Estimates for ideal, clean interfaces

Q: What does ML-predicted r²SCAN+rVV10 give for R-3m B13C2(0001) on R-3m Sr3P2O8(0001) (remark: this method failed a lab check: work of separation)?
A: The interface separation energy is 1.13 J/m2.

Task: estimate the ML-predicted r²SCAN+rVV10 result for Pm-3m VTc(110) on R3m ZrCl2(0001) (remark: this method failed a lab check: work of separation).
Answer: interface separation energy 0.32 J/m2

Task: estimate the ML-predicted r²SCAN+rVV10 result for a cubic cobalt (100)/rhombohedral tellurium trioxide (112̄0) junction (remark: this method failed a lab check: work of separation).
Answer: interface separation energy 3.52 J/m2

Q: What does ML-predicted r²SCAN+rVV10 give for an orthorhombic calcium stannate (010)/tetragonal CdZnTe₂ (001) [zincblende (100)] junction?
A: The interface separation energy is 0.86 J/m2.

Task: estimate the ML-predicted r²SCAN+rVV10 result for Pm-3m KMgF3(100) on Pnma Sb2S3(101).
Answer: interface separation energy 0.28 J/m2

Task: estimate the ML-predicted r²SCAN+rVV10 result for a cubic FeNi₃ (100)/rhombohedral ferric oxide (101̄1) junction (remark: this method failed a lab check: work of separation).
Answer: interface separation energy 2.28 J/m2

Q: What does ML-predicted r²SCAN+rVV10 give for an orthorhombic Pd₃S (001)/hexagonal ruthenium (0001) junction?
A: The interface separation energy is 3.2 J/m2.

Q: What does ML-predicted r²SCAN+rVV10 give for a cubic palladium diantimonide (111)/tetragonal MnIr (101) junction?
A: The interface separation energy is 2.64 J/m2.

Q: What does ML-predicted r²SCAN+rVV10 give for a hexagonal hafnium diboride (101̄1)/hexagonal tantalum disilicide (0001) junction?
A: The interface separation energy is 3.81 J/m2.

Q: What does ML-predicted r²SCAN+rVV10 give for a tetragonal ruthenium dioxide (100)/tetragonal Mn₃Ga (001) junction?
A: The interface separation energy is 4.06 J/m2.

Task: estimate the ML-predicted r²SCAN+rVV10 result for a tetragonal V₃B₂ (201)/cubic nickel (110) junction.
Answer: interface separation energy 4.7 J/m2

Task: estimate the ML-predicted r²SCAN+rVV10 result for a hexagonal copper(II) sulfide (0001)/hexagonal niobium disilicide (0001) junction.
Answer: interface separation energy 2.13 J/m2

Q: What does ML-predicted r²SCAN+rVV10 give for R-3m PtTe(0001) on P-6m2 WC(10-10)?
A: The interface separation energy is 1.16 J/m2.

Q: What does ML-predicted r²SCAN+rVV10 give for a cubic YMg (110)/cubic YPt₂ (111) junction?
A: The interface separation energy is 3.4 J/m2.

Q: What does ML-predicted r²SCAN+rVV10 give for an orthorhombic scandium monosilicide (111)/hexagonal beryllium oxide (101̄0) junction (remark: this method failed a lab check: work of separation)?
A: The interface separation energy is 0.63 J/m2.

Task: estimate the ML-predicted r²SCAN+rVV10 result for a hexagonal tantalum disilicide (0001)/tetragonal K₂MgH₄ (001) junction (remark: this method failed a lab check: work of separation).
Answer: interface separation energy 1.03 J/m2

Q: What does ML-predicted r²SCAN+rVV10 give for an orthorhombic YGe₃ (010)/rhombohedral Ba₃As₂O₈ (011̄2) junction (remark: this method failed a lab check: work of separation)?
A: The interface separation energy is 1.08 J/m2.

Task: estimate the ML-predicted r²SCAN+rVV10 result for a cubic BaMoO₃ (110)/tetragonal terbium oxytelluride (103) junction (remark: this method failed a lab check: work of separation).
Answer: interface separation energy 1.29 J/m2

Q: What does ML-predicted r²SCAN+rVV10 give for a cubic rubidium telluride (110)/tetragonal Cu₂CdSiTe₄ (001) junction?
A: The interface separation energy is 0.39 J/m2.

Q: What does ML-predicted r²SCAN+rVV10 give for an orthorhombic AuSn₄ (001)/cubic titanium nitride (100) junction?
A: The interface separation energy is 0.86 J/m2.

Task: estimate the ML-predicted r²SCAN+rVV10 result for a tetragonal NbIr (101)/hexagonal dysprosium (101̄1) junction.
Answer: interface separation energy 3.34 J/m2

Task: estimate the ML-predicted r²SCAN+rVV10 result for a cubic thorium mononitride (100)/tetragonal ruthenium dioxide (110) junction.
Answer: interface separation energy 4.65 J/m2

Task: estimate the ML-predicted r²SCAN+rVV10 result for a cubic chromium (110)/tetragonal barium triselenide (100) junction (remark: this method failed a lab check: work of separation).
Answer: interface separation energy 2.95 J/m2

Q: What does ML-predicted r²SCAN+rVV10 give for a hexagonal niobium nitride (101̄0)/tetragonal tetrapalladium sulfide (001) junction?
A: The interface separation energy is 1.97 J/m2.

Q: What does ML-predicted r²SCAN+rVV10 give for a hexagonal molybdenum phosphide (101̄1)/orthorhombic Cu₃Sn (001) junction?
A: The interface separation energy is 2.57 J/m2.

Task: estimate the ML-predicted r²SCAN+rVV10 result for a monoclinic ditellurium pentoxide (001)/trigonal MgO₂H₂ (0001) junction.
Answer: interface separation energy 0.38 J/m2

Q: What does ML-predicted r²SCAN+rVV10 give for a hexagonal lanthanum (0001)/cubic barium magnesium tungstate (111) junction (remark: this method failed a lab check: work of separation)?
A: The interface separation energy is 1.75 J/m2.

Task: estimate the ML-predicted r²SCAN+rVV10 result for a hexagonal Ta₄AlC₃ (0001)/tetragonal magnesium germanium phosphide (110) junction (remark: this method failed a lab check: work of separation).
Answer: interface separation energy 3.18 J/m2

Q: What does ML-predicted r²SCAN+rVV10 give for a tetragonal strontium bromide (110)/rhombohedral bismuth selenide (0001) junction?
A: The interface separation energy is 0.2 J/m2.

Task: estimate the ML-predicted r²SCAN+rVV10 result for a cubic HoMg (110)/hexagonal tungsten carbide (112̄0) junction.
Answer: interface separation energy 3.37 J/m2

Task: estimate the ML-predicted r²SCAN+rVV10 result for the interface between platinum (001) and lithium gallate (100) (β-NaFeO2 type) (remark: this method failed a lab check: a work of adhesion's change between two substrates).
Answer: work of interfacial separation per unit area 1.95 J/m2

Q: What does ML-predicted r²SCAN+rVV10 give for I-4 Zr3Te(100) on I41/a BaMoO4(001) (remark: this method failed a lab check: work of separation)?
A: The interface separation energy is 1.9 J/m2.